Machine-learning estimates, not calculations

At the estimated r²SCAN+rVV10 level, an orthorhombic V3B4(110)/orthorhombic PdP2O6(010) stack (remark: this method failed a lab check: work of separation) shows a work of separation of 1.36 J/m².
At the estimated r²SCAN+rVV10 level, Pm-3m ScPt(110) on P42/mnm MgTa2O6(101) (remark: this method failed a lab check: work of separation) shows a work of separation of 1.41 J/m².
At the estimated r²SCAN+rVV10 level, P63/mmc Ti(0001) on Pnma NaMgF3(001) (remark: this method failed a lab check: work of separation) shows a work of separation of 1.12 J/m².
At the estimated r²SCAN+rVV10 level, a cubic ZrMo2(111)/cubic LuS(100) stack shows a work of separation of 2.41 J/m².
According to estimated r²SCAN+rVV10, a pyrochlore Bi2Ru2O7(100)/orthorhombic inverse perovskite Sr3SiO(010) stack (remark: this method failed a lab check: work of separation) has a work of separation of 2.65 J/m².
According to estimated r²SCAN+rVV10, P4/mmm MnGa(001) on Fm-3m ScN(100) (remark: this method failed a lab check: work of separation) has a work of separation of 2.06 J/m².
At the estimated r²SCAN+rVV10 level, a cubic Nb3Sn(111)/t-ZrO2(101) stack (remark: this method failed a lab check: work of separation) shows a work of separation of 1.78 J/m².
According to estimated r²SCAN+rVV10, an orthorhombic YSi(010)/orthorhombic ZrPtGe(001) stack has a work of separation of 3.04 J/m².
According to estimated r²SCAN+rVV10, R-3c Ti2O3(0001) on Pm-3m TmTl(100) has a work of separation of 2.9 J/m².
At the estimated r²SCAN+rVV10 level, P42/mnm SnO2(100) on Pbcm CaNb2O4(011) shows a work of separation of 2.34 J/m².
At the estimated r²SCAN+rVV10 level, a marcasite-type NiSb2(010)/B1 NdTe(100) stack shows a work of separation of 1.13 J/m².
At the estimated r²SCAN+rVV10 level, Pmmn TaNi3(100) on Pnma Nb2C(100) shows a work of separation of 4.21 J/m².